Provenance: each value below was estimated by a machine-learned model emulating the named method, and none was calculated or measured. Some random noise has been added.

The association energy (neutral defects, energy cost of separating the pair) that ML-predicted HSE06 assigns to the Au_i-Ge_Al complex in AlAs is 1.03 eV.
System: the silver-lanthanum pair (Ag(Zr)–La(Si)) in zircon (ZrSiO₄); functional: ML-predicted HSE06; binding energy (positive if they attract) (between neutral defects): 1.61 eV.
The short answer is that the ML-predicted HSE06 Eb (> 0 is attractive) for neutral pair from neutral constituents for H(i)-H(O) in wurtzite BeO is 3.5 eV.
With ML-predicted HSE06, the pairing energy (neutral defects, isolated defects minus complex) for a complex of F at an interstitial site and Au at an interstitial site in alpha-quartz SiO2 (P3_221) is about 2.43 eV.
For the binding energy Eb (neutral pair from neutral constituents, energy cost of separating the pair) for the Au-Ni pair (Au_{Ti}–Ni_{i}) in rutile titanium(IV) oxide (No. 136), the ML-predicted HSE06 value is 3.1 eV.
[ML-predicted HSE06] The binding energy of the complex (neutral pair from neutral constituents, > 0 is attractive) for the Sn_Si-Ag_Si complex in β-Si3N4 is about -0.20 eV.
Here the E_bind for neutral defects (energy released on pairing) for the Y_{Zn}-Ru_{i} complex in B4 ZnO is given by ML-predicted HSE06 as about -0.1 eV.
In ML-predicted HSE06, the E<sub>b</sub> (positive = bound) for neutral defects associated with Br on As's site next to interstitial O in CuAu-I ordered InGaAs2 (P-4m2, an ordered alloy) is about 1.10 eV.
Our ML-predicted HSE06 estimate of the binding energy Eb for neutral defects (positive if bound) for the Mo-Ti pair (Mo_i–Ti_i) in zinc-blende SiC is about 3.12 eV.
In the ML-predicted HSE06 description of the $\mathrm{O_{i}}$–$\mathrm{Si_{O}}$ complex in ZnGaInO$_{4}$ (P2/m, monoclinic, ordered alloy phase), the complex binding energy for neutral pair from neutral constituents (isolated defects minus complex) is about 5.14 eV.
The ML-predicted HSE06 E<sub>b</sub> for neutral pair from neutral constituents (energy cost of separating the pair) for the vacancy-vacancy pair (v<sub>Zr</sub>–v<sub>O</sub>) in zircon (ZrSiO<sub>4</sub>) is 6.53 eV.
Question: For the carbon-carbon pair (C_{O}–C_{Si}) in HfSiO4 (I41/amd), what is the E_bind (neutral defects, isolated defects minus complex) in ML-predicted HSE06? Answer: 1.03 eV.
With the ML-predicted HSE06 functional, the pair binding energy (energy of the isolated neutral defects minus that of the neutral pair) for ML molybdenum ditelluride with an added Cr atom on top of the layer sitting right next to Li substituting for Te works out to 0.4 eV.
Going by ML-predicted HSE06, the pair binding energy (neutral defects, positive means attraction) for the complex formed by Pt at a substitutional site and a lattice vacancy ($\mathrm{Pt_{C}}$–$\mathrm{Vac_{C}}$) in C (Fd$\bar{3}$m) should be 9.66 eV.
With exchange and correlation described by ML-predicted HSE06, the binding energy of the complex (neutral defects, positive means attraction) for a Zr–O defect pair (Zr_Hf–O_i) in monoclinic HfO2 (P21/c, monoclinic) is 0.6 eV.
The short answer is that the ML-predicted HSE06 binding energy (positive if they attract) (between neutral defects) for Pd replacing Zn paired with Au replacing Zn (PdZn–AuZn) in cubic ZnSe is 1.9 eV.
